Neural-network predictions for real and hypothetical materials

Mn2Cr5SbO12 (space group P-1, triclinic); ML-r2SCAN (remark: without LO-TO splitting); highest phonon wavenumber at q = 0 (without LO–TO splitting) 693 cm⁻¹
CsAgBrCl (space group P63mc, hexagonal); ML-r2SCAN+rVV10 (remark: without LO-TO splitting); highest phonon wavenumber at q = 0 (without LO–TO splitting) 207 cm⁻¹
Al5Te3As3P4 (space group Cm, monoclinic); ML-r2SCAN (remark: without LO-TO splitting); highest phonon wavenumber at q = 0 (without LO–TO splitting) 466 cm⁻¹
RbSn2Pt3NbO13 (space group P-1, triclinic); ML-r2SCANh (remark: without LO-TO splitting); highest phonon wavenumber at q = 0 (without LO–TO splitting) 783 cm⁻¹
MgTa3Fe5O14 (space group P21, monoclinic); ML-r2SCAN+U (remark: without LO-TO splitting); highest phonon wavenumber at q = 0 (without LO–TO splitting) 814 cm⁻¹
AlNbO4 (space group P2/c); ML-r2SCAN (remark: without LO-TO splitting); highest phonon wavenumber at q = 0 (without LO–TO splitting) 850 cm⁻¹
YScAl2O6 (space group P21/m, monoclinic); ML-HSE06 (remark: without LO-TO splitting); highest phonon wavenumber at q = 0 (without LO–TO splitting) 765 cm⁻¹
TbGaF4 (space group Cm, monoclinic); ML-r2SCAN (remark: without LO-TO splitting); highest phonon wavenumber at q = 0 (without LO–TO splitting) 479 cm⁻¹
Li6SiB3F19 (space group P31c); ML-r2SCAN (remark: without LO-TO splitting); highest phonon wavenumber at q = 0 (without LO–TO splitting) 1183 cm⁻¹
CaYSi4 (space group Pnma); ML-r2SCAN (remark: without LO-TO splitting); highest phonon wavenumber at q = 0 (without LO–TO splitting) 444 cm⁻¹
Ca2Zr2Te3S3 (space group Pc, monoclinic); ML-r2SCAN (remark: without LO-TO splitting); highest phonon wavenumber at q = 0 (without LO–TO splitting) 333 cm⁻¹
Sc2F5 (space group P21/m); ML-r2SCAN+rVV10 (remark: without LO-TO splitting); highest phonon wavenumber at q = 0 (without LO–TO splitting) 551 cm⁻¹
Li3BaHoO4 (space group Pc); ML-r2SCANh (remark: without LO-TO splitting); highest phonon wavenumber at q = 0 (without LO–TO splitting) 655 cm⁻¹
SrAs (space group P-62m, hexagonal); ML-r2SCAN+rVV10 (remark: without LO-TO splitting); highest phonon wavenumber at q = 0 (without LO–TO splitting) 238 cm⁻¹
Mg30CaZnO32 (space group P4/mmm); ML-r2SCAN (remark: without LO-TO splitting); highest phonon wavenumber at q = 0 (without LO–TO splitting) 643 cm⁻¹
PdZr2Cl9 (space group C2); ML-r2SCAN (remark: without LO-TO splitting); highest phonon wavenumber at q = 0 (without LO–TO splitting) 355 cm⁻¹